# Output of a DFT surrogate for known or invented materials

- Zn2Si2Sb3P (C2): ML-r2SCAN+rVV10 and r2SCAN elastic constant C66 50.0 GPa
- ScGaFe2B3 (I-4): ML-r2SCAN elastic constant C66 140.2 GPa